compound; space group; system; theory; remark; result
ScF3(110) [Pm-3m]/MgSe2(100) [Pa-3] interface; -; -; ML-r2SCAN+rVV10 with HSE06 band edges; -; VBO (ScF3 − MgSe2) -5.53 eV
amorphous Ta56S25Y19 oxynitride with 28% N; -; -; ML-r2SCAN; a learned potential made the glass; estimated band gap including tail states 2.63 eV
LaNi2P2; R-3m; (10-17) surface plane; ML-r2SCAN; -; workfunction 3.63 eV
LiAg3AsF9; C222; (310) surface plane; ML-r2SCAN+rVV10; -; ionization potential 6.90 eV
Sb4InS7; Cm; (100) surface plane; ML-r2SCAN+rVV10; -; surface formation energy 0.24 J/m²
CsTlTe; C2/m; -; ML-r2SCAN and r2SCAN+rVV10; -; high-frequency dielectric constant ε∞ 6.00
AgInSiSe4; I-4; -; ML-r2SCAN; -; conduction-band effective mass 0.213 m_0
amorphous SiO2/HfO2 with a mixed-oxide dipole layer (50% Sn, 50% Sr); -; -; ML-r2SCAN; "a learned potential made the glass; this method failed a lab check; the HfO2 is largely crystalline"; ΔVth -0.634 V
monolayer GeS on Pt(110); -; -; ML-r2SCAN+rVV10 with HSE06 band edges; this method failed a lab check; φBn 1.02 eV
TaWCN; Cm; (010) surface plane; ML-r2SCAN; -; surface formation energy 3.50 J/m²
Sb in the Cu matrix (T = 800 K); -; -; ML-r2SCAN; -; grain-boundary segregation free energy ΔG_seg -0.71 eV
C5W8O22; P63/m; -; ML-r2SCAN; -; mean κ_lat at 300 K with no phonon–isotope scattering (r2SCAN phonon BTE) 5.7 W/m·K
PdF4(100) [Fdd2] covered by NiB(010) [Cmcm]; -; -; ML-r2SCAN+rVV10 with HSE06 band edges; this method failed a lab check; φBn 1.08 eV
Sc5TlGa2; I4/mcm; (112) surface; ML-r2SCAN+rVV10; -; workfunction 3.28 eV
MoSeS; P-3m1; nitrogen on the selenium site (N_Se); an ML model of the study of a defect (r2SCAN+rVV10, against HSE06's band edges); further charges may be stable; defect formation energy E_f (EF at midgap, most favorable chemical potentials) 1.01 eV
C13H10N2O; P21; (100) surface plane; an ML model of the study of adsorption in HSE06+D4 (starting from r2SCAN's structures); -; OH adsorption energy (HSE06+D4) 1.28 eV